Within ML-r2SCAN+rVV10, Ba(110) on Si-ended V3Si(111) (A15 structure) (remark: this method failed a lab check) is found to have an ideal work of separation of 1.86 J/m^2.

an Ir(001) coating on MoC(10−10) was studied in ML-r2SCAN+rVV10 (remark: this method failed a lab check), where its ideal work of separation equals 5.70 J/m^2.

a Ru(0001) coating on SrO-terminated SrTiO$_3$(001) was studied in ML-r2SCAN+rVV10 (remark: this method failed a lab check), where its ideal work of separation equals 0.88 J/m^2.

Within ML-r2SCAN+rVV10, In(101) on Li3PO4(010) (lithiophosphate structure) (remark: this method failed a lab check) is found to have an ideal work of separation of 0.36 J/m^2.

RuAl(110) on Sc-ended ScB2(0001) (aluminium diboride structure) was studied in ML-r2SCAN+rVV10 (remark: this method failed a lab check), where its ideal work of separation equals 4.05 J/m^2.

Within ML-r2SCAN+rVV10, an Al$_3$Sc(111) coating on ScPO$_4$(100) (remark: this method failed a lab check) is found to have an ideal work of separation of 0.69 J/m^2.

a Sn(100) coating on LaScO$_3$(010) was studied in ML-r2SCAN+rVV10 (remark: this method failed a lab check), where its ideal work of separation equals 0.99 J/m^2.

a TiAl(101) coating on baddeleyite-structured HfO$_2$(001) was studied in ML-r2SCAN+rVV10 (remark: this method failed a lab check), where its ideal work of separation equals 1.97 J/m^2.